These calculated values have been blurred a little, so none is exact

Q: What does approximate HSE06 give for As on N's site next to C on Ga's site in wurtzite GaN in P63mc (remark: As_N–C_Ga(+1) can rearrange into a lower defect; As_N–C_Ga can rearrange into a lower defect)?
A: The complex binding energy (As_N[0] + C_Ga[+] → (As_N–C_Ga)[+], isolated defects minus complex) is 1.42 eV.

Task: estimate the approximate HSE06 result for Ti_Al–La_Al in α-Al2O3 in R-3c.
Answer: complex binding energy (neutral pair from neutral constituents, isolated defects minus complex) 0.72 eV

Task: estimate the approximate r2SCAN result for diffusion of interstitial Ag in ZnTe (singly positive).
Answer: 3D migration barrier 0.66 eV

Q: What does approximate HSE06 give for Te_P–S_P in GaP?
A: The complex binding energy (S_P[+] + Te_P[+] → (S_P–Te_P)[2+], isolated defects minus complex) is 0.06 eV.

Task: estimate the approximate HSE06 result for C_i–C_i in 4H-SiC.
Answer: complex binding energy (C_i[+] + C_i[+] → (C_i–C_i)[2+], isolated defects minus complex) 3 eV

Task: estimate the approximate HSE06 result for Sn on In's site next to a vacancy of In in bixbyite In2O3 in Ia-3 (remark: the host may rearrange around Sn_In–v_In(+2); the host may rearrange around v_In(+1)).
Answer: complex binding energy (Sn_In[+] + V_In[+] → (Sn_In–V_In)[2+], isolated defects minus complex) -0.02 eV

Q: What does approximate HSE06 give for C_O in HfZrO4 in Pc (long-range-ordered alloy)?
A: The (2+/2-) charge transition level above the VBM is 2.96 eV.

Q: What does approximate HSE06 give for Ti_Mg–B_Mg in MgO (remark: B_Mg–Ti_Mg can rearrange into a lower defect)?
A: The complex binding energy (B_Mg[-] + Ti_Mg[0] → (B_Mg–Ti_Mg)[-], isolated defects minus complex) is 0.43 eV.

Q: What does approximate r2SCAN give for diffusion of interstitial Zn in Si2N2O in Cmc2_1 (orthorhombic, doubly positive)?
A: The migration energy along [0 0 1] is 0.75 eV.

Q: What does approximate HSE06 give for Y_Hf–Al_Si in hafnon (HfSiO4)?
A: The complex binding energy (neutral pair from neutral constituents, isolated defects minus complex) is 0.15 eV.

Task: estimate the approximate HSE06 result for diffusion of interstitial In in CaF2 in Fm-3m (fluorite-type, singly positive) (remark: r2SCAN's barrier changed by -0.34 eV from the smaller supercell to the larger, so it may not be converged in the cell's size).
Answer: 3D migration barrier 1.75 eV

Task: estimate the approximate HSE06 result for V_Zn-mediated Li_Zn diffusion in ZnS in F-43m (zinc-blende, triply negative) (remark: The guest and the vacancy have formal charges of one sign, so they may repel, and be kept together only by the definition).
Answer: 3D migration barrier 1.04 eV

Task: estimate the approximate HSE06 result for S_Ge–In_Ge in Ge.
Answer: complex binding energy (neutral pair from neutral constituents, isolated defects minus complex) 1.68 eV

Q: What does approximate HSE06 give for S_O–C_O in β-Ga2O3 in C2/m (remark: C_O–S_O(+6) may not be converged; the host may rearrange around C_O–S_O(+6); C_O(+5) may not be converged; S_O(+4) may not be converged; the host may rearrange around S_O(+4))?
A: The complex binding energy (Fermi level at the host's own trapped hole's level, isolated defects minus complex) is -2.83 eV.

Q: What does approximate HSE06 give for Ti_Hf–F_O in HfO2 in Pca2_1?
A: The complex binding energy (F_O[+] + Ti_Hf[2-] → (F_O–Ti_Hf)[-], isolated defects minus complex) is 0.88 eV.

Q: What does approximate HSE06 give for Te_Si–Ge_Si in Si?
A: The (+/0) charge transition level above the VBM is 1.26 eV.

Q: What does approximate HSE06 give for S_O–As_Si in quartz (SiO2) in P3_221?
A: The (0/-) charge transition level below the CBM is 3.05 eV.

Q: What does approximate HSE06 give for Hf_Y–Ge_Y in cubic Y2O3 in Ia-3?
A: The complex binding energy (neutral pair from neutral constituents, isolated defects minus complex) is 2.49 eV.

Q: What does approximate HSE06 give for V_Zn–In_Zn in ZnO?
A: The complex binding energy (In_Zn[+] + V_Zn[2-] → (In_Zn–V_Zn)[-], isolated defects minus complex) is 1 eV.

Task: estimate the approximate HSE06 result for B on Al's site next to a vacancy of N in wurtzite AlN in P63mc (remark: B_Al–v_N(-3) can rearrange into a lower defect; B_Al–v_N can rearrange into a lower defect).
Answer: (-/3-) charge transition level above the VBM 5.71 eV

Q: What does approximate HSE06 give for O_N–C_B in BN in F-43m?
A: The (2+/+) charge transition level above the VBM is 1.48 eV.

Task: estimate the approximate HSE06 result for V_C–Si_C in C in Fd-3m.
Answer: complex binding energy (p-type limit, EF = Ev, isolated defects minus complex) 4.02 eV

Task: estimate the approximate HSE06 result for Hf on La's site next to a vacancy of La in hexagonal La2O3 in P-3m1.
Answer: (0/2-) charge transition level below the CBM 3.62 eV

Task: estimate the approximate HSE06 result for As on Ga's site next to Te on As's site in zinc-blende GaAs in F-43m (remark: at or just beyond a band edge in HSE06).
Answer: (2+/+) charge transition level above the VBM -0.12 eV

Task: estimate the approximate HSE06 result for Si on N's site next to Si on N's site in β-Si3N4 in P63/m.
Answer: (0/2-) charge transition level above the VBM 4.77 eV

Q: What does approximate r2SCAN give for W migration by the interstitial mechanism in ZnSe in F-43m (zinc-blende, charge +1, unpaired electrons: 1) (remark: The search reached its limit of time before it had tried every likely hop, so a lower path is likelier than usual; If the spin changes on the way, to 3 unpaired electrons, the barrier in r2SCAN could be as low as 0.72 eV)?
A: The 3D migration barrier is 1.5 eV.

Task: estimate the approximate r2SCAN result for V_Rh-mediated Zr_Rh diffusion in Rh.
Answer: 3D migration barrier 2.11 eV